# Neural-network predictions for real and hypothetical materials (not simulated directly)

[ML-HSE06 with spin–orbit coupling] In0.625Ga0.375As0.8125P0.1875–AlAsP (37.5% P) heterointerface, strained to InP (001) (remark: this method failed a lab check): valence band discontinuity ΔE_v (positive if higher in In0.625Ga0.375As0.8125P0.1875) = 0.40 eV
[ML-HSE06 with spin–orbit coupling] Hg0.6875Zn0.3125S0.6875Te0.3125–In0.8125Al0.1875P0.6875Sb0.3125 heterointerface, strained to InP (001) (remark: this method failed a lab check): valence band discontinuity ΔE_v (positive if higher in Hg0.6875Zn0.3125S0.6875Te0.3125) = -0.36 eV
[ML-HSE06 with spin–orbit coupling] Ge/In0.125Ga0.875As0.75Sb0.25 on GaAs(110) (remark: this method failed a lab check): valence band discontinuity ΔE_v (positive if higher in Ge) = 0.13 eV
[ML-HSE06 with spin–orbit coupling] Si0.53125Ge0.46875/Si0.75Ge0.25 on Si0.5Ge0.5(001) (remark: this method failed a lab check): valence band discontinuity ΔE_v (positive if higher in Si0.53125Ge0.46875) = 0.13 eV
[ML-HSE06 with spin–orbit coupling] MgSSe (68.75% Se)–MgS heterointerface, strained to GaAs (110) (remark: this method failed a lab check): valence band discontinuity ΔE_v (positive if higher in MgS0.3125Se0.6875) = 0.74 eV
[ML-HSE06 with spin–orbit coupling] Hg0.3125Zn0.6875S0.3125Se0.6875/Ge on Si0.25Ge0.75(110) (remark: this method failed a lab check): valence band discontinuity ΔE_v (positive if higher in Hg0.3125Zn0.6875S0.3125Se0.6875) = -1.18 eV
[ML-HSE06 with spin–orbit coupling] AlGaSb (6.25% Al)–In0.0625Al0.9375As0.3125Sb0.6875 heterointerface, strained to InP (110) (remark: this method failed a lab check): valence band discontinuity ΔE_v (positive if higher in Al0.0625Ga0.9375Sb) = 0.65 eV
[ML-HSE06 with spin–orbit coupling] Si/Si0.875Pb0.125 on Si0.375Ge0.625(001) (remark: this method failed a lab check): valence band discontinuity ΔE_v (positive if higher in Si) = -0.15 eV
[ML-HSE06 with spin–orbit coupling] Si–GeSn (3.125% Sn) heterointerface, strained to Si0.6875Ge0.3125 (001) (remark: this method failed a lab check): valence band discontinuity ΔE_v (positive if higher in Si) = -0.97 eV
[ML-HSE06 with spin–orbit coupling] SiGe (28.125% Ge)–SiSn (12.5% Sn) heterointerface, strained to Si0.25Ge0.75 (001) (remark: this method failed a lab check): valence band discontinuity ΔE_v (positive if higher in Si0.71875Ge0.28125) = 0.00 eV
[ML-HSE06 with spin–orbit coupling] InGaAs (50% In)–ZnMgSe (75% Zn) heterointerface, strained to GaAs (110) (remark: this method failed a lab check): valence band discontinuity ΔE_v (positive if higher in In0.5Ga0.5As) = 1.34 eV
[ML-HSE06 with spin–orbit coupling] In0.0625Al0.5625Ga0.375As–Ge heterointerface, strained to GaAs (001) (remark: this method failed a lab check): valence band discontinuity ΔE_v (positive if higher in In0.0625Al0.5625Ga0.375As) = -0.90 eV
[ML-HSE06 with spin–orbit coupling] In0.4375Al0.3125Ga0.25As0.4375P0.5625–In0.6875Al0.25Ga0.0625As0.4375P0.5625 heterointerface, strained to GaAs (001) (remark: this method failed a lab check): valence band discontinuity ΔE_v (positive if higher in In0.4375Al0.3125Ga0.25As0.4375P0.5625) = -0.13 eV
[ML-HSE06 with spin–orbit coupling] InGaN (6.25% In)–In0.375Al0.1875Ga0.4375N heterointerface, strained to AlN (10−10) (remark: this method failed a lab check): valence band discontinuity ΔE_v (positive if higher in In0.0625Ga0.9375N) = -0.19 eV
[ML-HSE06 with spin–orbit coupling] GaAsP (62.5% P)–InGaP (25% In) heterointerface, strained to GaAs (001) (remark: this method failed a lab check): valence band discontinuity ΔE_v (positive if higher in GaAs0.375P0.625) = 0.21 eV
[ML-HSE06 with spin–orbit coupling] Al0.75Ga0.25As0.25Sb0.75/GaSb on InP(110) (remark: this method failed a lab check): valence band discontinuity ΔE_v (positive if higher in Al0.75Ga0.25As0.25Sb0.75) = -0.55 eV
[ML-HSE06 with spin–orbit coupling] In0.375Al0.1875Ga0.4375N/Mg0.125Cd0.125Zn0.75O on Al0.54Ga0.46N(10−10) (remark: this method failed a lab check): valence band discontinuity ΔE_v (positive if higher in In0.375Al0.1875Ga0.4375N) = 0.19 eV
[ML-HSE06 with spin–orbit coupling] Al0.75Ga0.25N/In0.25Al0.75N on AlN(0001) (remark: this method failed a lab check): valence band discontinuity ΔE_v (positive if higher in Al0.75Ga0.25N) = -0.55 eV
[ML-HSE06 with spin–orbit coupling] GaN–Mg0.125Cd0.125Zn0.75O heterointerface, strained to Al0.5625Ga0.4375N (0001) (remark: this method failed a lab check): valence band discontinuity ΔE_v (positive if higher in GaN) = -0.07 eV
[ML-HSE06 with spin–orbit coupling] ZnS0.4375Te0.5625/AlAs0.875P0.125 on Ge(001) (remark: this method failed a lab check): valence band discontinuity ΔE_v (positive if higher in ZnS0.4375Te0.5625) = 0.26 eV
[ML-HSE06 with spin–orbit coupling] GaAs/In0.25Al0.75As0.75Sb0.25 on InP(001) (remark: this method failed a lab check): valence band discontinuity ΔE_v (positive if higher in GaAs) = 0.26 eV
[ML-HSE06 with spin–orbit coupling] AlGaSb (87.5% Al)–AlGaSb (12.5% Al) heterointerface, strained to GaSb (001) (remark: this method failed a lab check): valence band discontinuity ΔE_v (positive if higher in Al0.875Ga0.125Sb) = -0.33 eV
[ML-HSE06 with spin–orbit coupling] CdS–In0.5625Ga0.4375As0.8125Sb0.1875 heterointerface, strained to InP (001) (remark: this method failed a lab check): valence band discontinuity ΔE_v (positive if higher in CdS) = -1.63 eV
[ML-HSE06 with spin–orbit coupling] Zn0.3125Mg0.6875Se0.3125Te0.6875–In0.6875Al0.25Ga0.0625As0.9375P0.0625 heterointerface, strained to InAs (001) (remark: this method failed a lab check): valence band discontinuity ΔE_v (positive if higher in Zn0.3125Mg0.6875Se0.3125Te0.6875) = -0.60 eV